tetragonal ZrZnAs2 [P4/nmm, no. 129]; ML-r²SCAN; smallest intraband plasma frequency 2.3 eV